Within ML-r2SCAN+rVV10 with HSE06 band edges, a substitutional O impurity at the K site (O(K)) in K2AuP (space group Cmcm) (remark: further charges may be stable) is found to have a (1+/0) defect level above the top of the valence band of 0.3 eV.

Ni vacancy (Va(Ni)) diffusion in Ni2P (space group I4/mcm) (path: the easiest) was studied in ML-r2SCAN on a learned potential's paths, where its E_mig equals 0.9 eV.

Y2WO6 (space group P321) was studied in ML-r²SCAN (remark: without LO-TO splitting), where its highest optical phonon frequency at Γ equals 846 cm^-1.

RbAlSi3O8 (space group C2) was studied in ML-r²SCAN, where its ion-clamped dielectric constant equals 2.3.

Within ML-r²SCAN, the (001) surface of NiBe16Si16As32 (space group P2) is found to have an ionization energy of 5.1 eV.

The (112) surface of La6CTe5 (space group C2/m) was studied in ML-r2SCAN+rVV10, where its E_vac − E_F equals 2.7 eV.

Within ML-HSE06+SOC, an AlP0.4375Sb0.5625/Al0.3125Ga0.6875As heterostructure grown on GaAs(001) (remark: this method failed a lab check) is found to have a barrier height for holes going from the first layer to the second layer of 0.4 eV.

The (0001) facet of Ni7GeO12 (space group R3) was studied in ML-r2SCAN+U, where its surface energy γ equals 1.2 J m⁻².

Within ML-r2SCAN+rVV10, K(110) on Zr-terminated Zr2SnC(0001) (remark: this method failed a lab check) is found to have an interfacial cleavage energy of 1.1 J m⁻².

Within ML-r2SCANh, Cd5Ga5Te5As2P3 (space group R3m) is found to have a heat of formation of -0.4 eV per atom.

Within ML-DD-RSH-CAM, a substitutional K impurity at the Ba site (K(Ba)) in BaIn2O4 (space group P21/m) (remark: further charges may be stable) is found to have a (1+/0) defect level above the top of the valence band of 1.0 eV.

Within ML-r2SCAN+rVV10, the (100) facet of Y12MgFe6 (space group Im-3) is found to have an E_vac − E_F of 3.1 eV.

melt-quenched amorphous La0.56Zr0.25Al0.19O1.63 was studied in ML-r2SCAN with HSE06's shift (remark: a learned potential made the glass; this method failed a lab check), where its predicted optical band gap E_g from the Tauc plot equals 5.3 eV.

Within ML-r2SCAN+rVV10, bilayer Bi2Se2O (remark: this method failed a lab check) is found to have a reversible work of separation per unit interface area of 0.32 J m⁻².

Within an ML model of a dielectric-dependent hybrid+SOC, a SrGeO3/Ba0.5Pb0.5SnO3 heterostructure grown on PrScO3(001) (remark: this method failed a lab check) is found to have a barrier height for electrons going from the first layer to the second layer of 0.9 eV.

Within ML-r2SCAN+rVV10 with HSE06 band edges, Fm-3m VH2(110) on Pnma CaMnO3(010) (remark: this method failed a lab check) is found to have a Φ_Bn of -0.2 eV.